Estimated by a model fitted to DFT

{"compound": "TiC(100) deposited on CaSO₄(010)", "method": "estimated r2SCAN+rVV10", "remark": "this method failed a lab check: work of separation", "work of separation [J/m²]": 0.62}
{"compound": "Pm-3m FeNi3(110) on I4/mcm Ba3SiO5(001)", "method": "estimated r2SCAN+rVV10", "remark": "this method failed a lab check: work of separation", "work of separation [J/m²]": 1.25}
{"compound": "IrO₂(110) (rutile type)–Ce(001) interface", "method": "estimated r2SCAN+rVV10", "remark": "this method has passed no lab check, and failed one on pairs that react", "work of separation [J/m²]": 5.55}
{"compound": "CrO₂(100) deposited on ZrW₂(111)", "method": "estimated r2SCAN+rVV10", "work of separation [J/m²]": 3.78}
{"compound": "NiSi₂(111) (fluorite type)–Na(110) interface", "method": "estimated r2SCAN+rVV10", "remark": "this method has passed no lab check, and failed one on pairs that react", "work of separation [J/m²]": 1.46}
{"compound": "Au(110) deposited on Ti₅Se₄(100)", "method": "estimated r2SCAN+rVV10", "work of separation [J/m²]": 1.59}
{"compound": "Sb(0001) on B-ended MgB2(10−14) (aluminium diboride structure)", "method": "estimated r2SCAN+rVV10", "remark": "this method has passed no lab check, and failed one on pairs that react", "work of separation [J/m²]": 0.57}
{"compound": "Pm-3m AuZn(100) on Pmn21 WTe2(001)", "method": "estimated r2SCAN+rVV10", "work of separation [J/m²]": 0.88}
{"compound": "Er(101̄1) deposited on ZrN(100)", "method": "estimated r2SCAN+rVV10", "work of separation [J/m²]": 2.41}
{"compound": "Pd(001) on BaSO4(100) (baryte structure)", "method": "estimated r2SCAN+rVV10", "remark": "this method failed a lab check: a work of adhesion's change between two substrates", "work of separation [J/m²]": 0.63}
{"compound": "Al(110) deposited on LaGa₂(101̄2)", "method": "estimated r2SCAN+rVV10", "work of separation [J/m²]": 2}
{"compound": "P4/mbm Nb3Si2(110) on Fm-3m Ag(100)", "method": "estimated r2SCAN+rVV10", "work of separation [J/m²]": 2.69}
{"compound": "BaWO₄(101) (scheelite type)–Ni(001) interface", "method": "estimated r2SCAN+rVV10", "remark": "this method failed a lab check: a work of adhesion's change between two substrates", "work of separation [J/m²]": 0.85}
{"compound": "Cu₃NbS₄(110) deposited on LaTaO₄(001)", "method": "estimated r2SCAN+rVV10", "work of separation [J/m²]": 0.96}
{"compound": "CaWO₄(101) deposited on KCuO₂(110)", "method": "estimated r2SCAN+rVV10", "work of separation [J/m²]": 0.89}
{"compound": "Fe(110) deposited on Ru₅Si₃(110)", "method": "estimated r2SCAN+rVV10", "work of separation [J/m²]": 4.89}
{"compound": "Co₂Si(101) deposited on VB₂(101̄1)", "method": "estimated r2SCAN+rVV10", "work of separation [J/m²]": 4.45}
{"compound": "fcc Co(100) deposited on Sr₂Ge(010)", "method": "estimated r2SCAN+rVV10", "remark": "this method failed a lab check: work of separation", "work of separation [J/m²]": 2.21}
{"compound": "ZrNi₃(101̄1) deposited on Ag₂ZnSiS₄(010)", "method": "estimated r2SCAN+rVV10", "remark": "this method failed a lab check: work of separation", "work of separation [J/m²]": 2.22}
{"compound": "Ni₃Ge(110) deposited on NbGe₂(101̄0)", "method": "estimated r2SCAN+rVV10", "work of separation [J/m²]": 4.32}
{"compound": "AuSn(101̄1) deposited on SiC(100) [F4̄3m]", "method": "estimated r2SCAN+rVV10", "remark": "this method failed a lab check: work of separation", "work of separation [J/m²]": 3.35}
{"compound": "Pm-3m NbIr3(100) on Cmc21 Bi2SiO5(100)", "method": "estimated r2SCAN+rVV10", "remark": "this method failed a lab check: work of separation", "work of separation [J/m²]": 3.41}
{"compound": "PtCoO₂(0001) deposited on Cu₂O(110)", "method": "estimated r2SCAN+rVV10", "remark": "this method failed a lab check: work of separation", "work of separation [J/m²]": 3.27}
{"compound": "Ni₂Si(100) (Co2Si type)–La(001) interface", "method": "estimated r2SCAN+rVV10", "remark": "this method has passed no lab check, and failed one on pairs that react", "work of separation [J/m²]": 3.2}
{"compound": "AuI(001) deposited on CaSe(100)", "method": "estimated r2SCAN+rVV10", "work of separation [J/m²]": 0.26}
{"compound": "NbAs₂(101̄) deposited on HfSiO₄(101)", "method": "estimated r2SCAN+rVV10", "remark": "this method failed a lab check: work of separation", "work of separation [J/m²]": 0.65}
{"compound": "Cu3Au(111) on LaB6(111) (calcium hexaboride structure)", "method": "estimated r2SCAN+rVV10", "remark": "this method has passed no lab check, and failed one on pairs that react", "work of separation [J/m²]": 1.72}
{"compound": "Zr₅Te₆(101̄1) deposited on AuBr(001)", "method": "estimated r2SCAN+rVV10", "remark": "this method failed a lab check: work of separation", "work of separation [J/m²]": 0.27}
{"compound": "Ti₃Al(0001) deposited on SiO₂(001) [P4₁2₁2]", "method": "estimated r2SCAN+rVV10", "remark": "this method failed a lab check: work of separation", "work of separation [J/m²]": 2.73}
{"compound": "Pmmn Ag3Sn(001) on Cmce LaOS(110)", "method": "estimated r2SCAN+rVV10", "remark": "this method failed a lab check: work of separation", "work of separation [J/m²]": 0.71}
{"compound": "PdSi(101) deposited on Cu(111)", "method": "estimated r2SCAN+rVV10", "work of separation [J/m²]": 2.78}
{"compound": "PtSn(101̄0) deposited on ZrRh₃(100)", "method": "estimated r2SCAN+rVV10", "work of separation [J/m²]": 3}